# Output of a DFT surrogate

compound	space group	functional	electronic contribution to the dielectric constant
orthorhombic CdMg2Se2Te	Cmc21	ML-DFT-HSE06	5.04